# Machine-learning estimates

compound; method; remark; result
cubic KCl(100)/tetragonal CuInS2(101) heterojunction; ML-r2SCAN+rVV10 with HSE06 band edges; -; VBM of KCl relative to CuInS2 -2.46 eV
amorphous Si31Hf69; ML-r2SCAN+rVV10; a learned potential made the glass; mass density 11.75 g/cm³
orthorhombic CaSc2O4(100) deposited on SnSe(100) [Pnma]; ML-r2SCAN+rVV10; this method failed a lab check; work of separation 0.70 J m⁻²
I41/amd ZrSiO4(100) on P-4m2 Ga2AsP(100) [zincblende (110)], fit 3; ML-r2SCAN+rVV10; this method failed a lab check; work of separation 0.93 J m⁻²